At the ML-r²SCAN level, Li2CaSiSe4 (I-42m, #121) shows an effective mass of a hole (m*h) of 0.68 m_e.
At the ML-r2SCAN+rVV10 level, C12H26Ga2 (P21/c, #14) shows an effective mass of a hole (m*h) of 6.0 m_e.
According to ML-r2SCAN+U, Sr17O4(PO6)2(PO4)4 (P2/m) has an effective mass of a hole (m*h) of 14.9 m_e.
According to ML-r2SCAN+rVV10, C11H5F4NO (P-1, #2) has an effective mass of a hole (m*h) of 7.3 m_e.
At the ML-r2SCAN+rVV10 level, HgAl2Se2 (P-6m2) shows an effective mass of a hole (m*h) of 0.53 m_e.
At the ML-r²SCAN level, Sr(AsF3)(AsF6)2 (P212121, #19) shows an effective mass of a hole (m*h) of 19.3 m_e.
At the ML-r2SCAN+rVV10 level, CsPbInCl6 (P-31c, #163) shows an effective mass of a hole (m*h) of 20.7 m_e.
According to ML-r2SCAN+U+rVV10, NaAgMnI4 (I-4, #82) has an effective mass of a hole (m*h) of 2.39 m_e.
At the ML-r2SCAN+rVV10 level, CaMg3Ga8SnAs12 (P1) shows an effective mass of a hole (m*h) of 0.56 m_e.
At the ML-r2SCAN+rVV10 level, YTaF8 (Pc) shows an effective mass of a hole (m*h) of 22.5 m_e.
According to ML-r2SCAN+U, CdNi(SO3)2 (P-4, #81) has an effective mass of a hole (m*h) of 4.8 m_e.
At the ML-r2SCAN+U level, LuCuO3 (P6122) shows an effective mass of a hole (m*h) of 3.9 m_e.
According to ML-r2SCAN+rVV10, CaIn2Se4 (I422, #97) has an effective mass of a hole (m*h) of 0.77 m_e.
At the ML-r²SCAN level, CaCu2ZrO4 (Pbcm, #57) shows an effective mass of a hole (m*h) of 4.2 m_e.
At the ML-r²SCAN level, Gd6MoO12 (R-3) shows an effective mass of a hole (m*h) of 4.6 m_e.
According to ML-r²SCAN, CsNdW2O8 (C2/c) has an effective mass of a hole (m*h) of 4.9 m_e.
At the ML-r²SCAN level, Hg2ReO5 (P-1, #2) shows an effective mass of a hole (m*h) of 1.77 m_e.
According to ML-HSE06 with spin-orbit coupling where it matters, averaged at 300 K, BaBiO(BO3) (Pnma, #62) has a ⟨mh*⟩ (HSE06) of 2.96 m_e.
At the ML-r2SCAN+rVV10 level, K2Mg2SbP (P4mm, #99) shows an effective mass of a hole (m*h) of 0.71 m_e.
At the ML-r2SCAN+rVV10 level, K3CeY2Se6 (C2, #5) shows an effective mass of a hole (m*h) of 46 m_e.
At the ML-r2SCAN+rVV10 level, DyH13C12O9 (P31, #144) shows an effective mass of a hole (m*h) of 6.9 m_e.
At the ML-r²SCAN level, PbSi(PO4)2 (C2/m, #12) shows an effective mass of a hole (m*h) of 1.99 m_e.
At the ML-r²SCAN level, ZrSiGeTe3S2 (Cmc21, #36) shows an effective mass of a hole (m*h) of 0.59 m_e.
According to ML-r2SCAN+rVV10, C14H16N6O2 (I4/mmm, #139) has an effective mass of a hole (m*h) of 5.8 m_e.